Surrogate-model predictions

Calculations on the MoN(10-10) [P6<sub>3</sub>mc]/NbN(10-12) [P-6m2] interface with ML-estimated r²SCAN+rVV10 yield an ideal work of separation (W<sub>sep</sub>) of 4.64 J/m^2. With ML-estimated r²SCAN+rVV10, we obtain for the TiSb<sub>2</sub>(101) [I4/mcm]/LaNbO<sub>4</sub>(010) [C2/c] interface (remark: this method failed a lab check: work of separation) an ideal work of separation (W<sub>sep</sub>) of 0.74 J/m^2. With ML-estimated r²SCAN+rVV10, we obtain for the TbMg(100) [Pm-3m]/CaHCl(001) [P4/nmm] interface (remark: this method failed a lab check: work of separation) an ideal work of separation (W<sub>sep</sub>) of 0.72 J/m^2. Calculations on the NbSb<sub>2</sub>(20-1) [C2/m]/CrB(010) [Cmcm] interface with ML-estimated r²SCAN+rVV10 yield an ideal work of separation (W<sub>sep</sub>) of 3 J/m^2. Calculations on Pm-3m ScPd3(111) on P63/mmc Co(10-10) with ML-estimated r²SCAN+rVV10 yield an ideal work of separation (W<sub>sep</sub>) of 3.47 J/m^2. Calculations on P42/mnm IrO2(110) on Fm-3m KCl(110) with ML-estimated r²SCAN+rVV10 (remark: this method failed a lab check: work of separation) yield an ideal work of separation (W<sub>sep</sub>) of 0.86 J/m^2. With ML-estimated r²SCAN+rVV10, we obtain for the Li(100) [Im-3m]/Nb<sub>21</sub>S<sub>8</sub>(100) [I4/m] interface an ideal work of separation (W<sub>sep</sub>) of 1.85 J/m^2. With ML-estimated r²SCAN+rVV10, we obtain for the Rh(100) [Fm-3m]/Ir<sub>3</sub>Ge<sub>7</sub>(100) [Im-3m] interface an ideal work of separation (W<sub>sep</sub>) of 4.18 J/m^2. Calculations on Fddd SrN6(011) on Cmcm AgCuS(110) with ML-estimated r²SCAN+rVV10 yield an ideal work of separation (W<sub>sep</sub>) of 0.42 J/m^2. Calculations on the Cu<sub>2</sub>WS<sub>4</sub>(001) [I-42m]/InF<sub>3</sub>(10-14) [R-3c] interface with ML-estimated r²SCAN+rVV10 yield an ideal work of separation (W<sub>sep</sub>) of 0.37 J/m^2. With ML-estimated r²SCAN+rVV10, we obtain for the La(100) [Fm-3m]/Y<sub>2</sub>C<sub>3</sub>(100) [I-43d] interface an ideal work of separation (W<sub>sep</sub>) of 2.29 J/m^2. With ML-estimated r²SCAN+rVV10, we obtain for the Sr<sub>2</sub>Sn(001) [Pnma]/Bi<sub>2</sub>TeO<sub>6</sub>(110) [Cmce] interface an ideal work of separation (W<sub>sep</sub>) of 2.55 J/m^2.